Machine-learning estimates, not calculations

{"formula": "cuprite (cuprous oxide)", "case": "interstitial Cu complexed with an interstitial Li atom", "xc": "estimated DFT-HSE06", "binding energy (positive if they attract) (Cu_i(+1) + Li_i(+1) → Cu_i–Li_i(+2)) [eV]": -0.27}
{"formula": "monoclinic hafnium oxide", "case": "F substituting for O complexed with Mn substituting for Hf", "xc": "estimated DFT-HSE06", "binding energy (positive if they attract) (F_O(+1) + Mn_Hf(0) → F_O–Mn_Hf(+1)) [eV]": 0.2}
{"formula": "zincblende gallium phosphide", "sg": "F4̄3m", "case": "vacancy on the Ga sublattice complexed with an interstitial Cl atom", "xc": "estimated DFT-HSE06", "binding energy (positive if they attract) (Fermi level at the valence band's top) [eV]": 1.74}
{"formula": "monoclinic zirconia", "sg": "P2₁/c", "case": "S substituting for O complexed with a vacancy on the Zr sublattice", "xc": "ML-DFT-HSE06", "binding energy (positive if they attract) (S_O(0) + v_Zr(-2) → S_O–v_Zr(-2)) [eV]": 4.08}